{"formula": "monoclinic Ba4HfTi4Al2O17", "sg": "Cc", "xc": "ML-r2SCAN meta-GGA", "CBM effective mass [m_e]": 2.42}
{"formula": "Cs2BiUO4(PO4)", "sg": "Ibca", "xc": "ML-r2SCAN meta-GGA", "CBM effective mass [m_e]": 39}
{"formula": "orthorhombic Mg2TaN3", "sg": "Cmcm", "xc": "ML-r2SCAN meta-GGA", "CBM effective mass [m_e]": 0.47}
{"formula": "monoclinic TlTaO4", "sg": "C2/m", "xc": "ML-r²SCAN+U", "CBM effective mass [m_e]": 0.51}
{"formula": "NOClF4", "sg": "I4cm", "xc": "ML-r²SCAN+rVV10", "CBM effective mass [m_e]": 3.8}
{"formula": "monoclinic SrCaTiSnAs4S16", "sg": "P21/m", "xc": "ML-r2SCAN meta-GGA", "CBM effective mass [m_e]": 1.76}
{"formula": "orthorhombic Rb4MoS5", "sg": "Pmn21", "xc": "ML-r2SCAN meta-GGA", "CBM effective mass [m_e]": 2.8}
{"formula": "orthorhombic Cs2Rb2ZrO7", "sg": "Cmcm", "xc": "ML-r2SCAN meta-GGA", "CBM effective mass [m_e]": 1.22}
{"formula": "monoclinic Rb2HAsO4", "sg": "P21", "xc": "ML-r2SCAN meta-GGA", "CBM effective mass [m_e]": 0.50}
{"formula": "monoclinic CuTi11O20", "sg": "Pm", "xc": "ML-r²SCAN+U", "CBM effective mass [m_e]": 8.9}
{"formula": "orthorhombic CeMo2N2O3F15", "sg": "Pnma", "xc": "ML-r2SCAN meta-GGA", "CBM effective mass [m_e]": 37}
{"formula": "orthorhombic Mn2O(PO4)", "sg": "Pnma", "xc": "ML-r²SCAN+U", "CBM effective mass [m_e]": 3.4}